Surrogate-model predictions

Within ML-HSE06, interstitial Mn in the first coordination shell of Ba substituting for Hf in monoclinic HfO2 in P21/c is found to have a Fermi-level-dependent binding energy at mid-gap of 1.39 eV.